None of the values below was calculated or measured; each is a machine-learned estimate of what the named method would yield. Some random noise has been added.

System: a single zinc interstitial at the interface of Si(110) with an overlayer of ZrSi2 (remark: an idealized interface); functional: estimated r²SCAN; interface segregation energy: -2.6 eV.
Entry for an overlayer of RuAl(110) on fluorite-type CaF2(110) with sulfur impurities at 8.4e14 cm⁻² at the buried interface (remark: this method failed a lab check: a work of adhesion's change between two substrates): estimated r²SCAN+rVV10 relaxed work of separation = 0.19 J m⁻².
Estimated HSE | the Li-H pair (Li_{i}–H_{Ge}) in Ge | binding energy for neutral defects (> 0 is attractive) | 1.2 eV
Result for C_O–Cd_Zr in zircon-type ZrSiO4, estimated HSE level, binding energy (positive if they attract) (between neutral defects): 2.8 eV.
